Compound & Space group & Case & Method & Remark & Result \\
\hline
Pt(001) coating on Pd$_{2}$Si(10−11) (Fe2P type) & - & - & ML-r²SCAN+rVV10 & this method failed a lab check & separation work 3.6 J m⁻² \\
Zr$_{2}$SiAl(110) & Fm-3m, No. 225 & - & ML-r²SCAN & - & work function 4.0 eV \\
Ca$_{2}$Au$_{2}$In$_{3}$ & R3m, No. 160 & - & ML-r²SCAN & - & G 25 GPa \\
Ia-3 In$_{2}$O$_{3}$(110)/Fm-3m SrO(100) heterostructure, fit 2 & - & - & ML-r²SCAN+rVV10 with HSE06 band edges & - & band offset VBM(In$_{2}$O$_{3}$) − VBM(SrO) -0.6 eV \\
BaBe(CO3)2 & R-3c & Ga on Be's site & ML-r²SCAN with HSE06 band edges & further charges may be stable & (+/0) donor level above the valence band 4.3 eV \\
Ti$_{3}$TaCo & C2/m, No. 12 & - & ML-r²SCAN & - & heat of formation -0.1 eV atom⁻¹ \\
a-Hf–Sr–O–N (24.6 at.% Hf, 18.5 at.% Sr, 35.3 at.% O and 21.6 at.% N) & - & - & ML-r²SCAN & a learned potential made the glass & DC dielectric constant 17 \\
Tl/AlSb(110) stack & - & - & ML-r²SCAN & - & interface energy 0.6 J m⁻² \\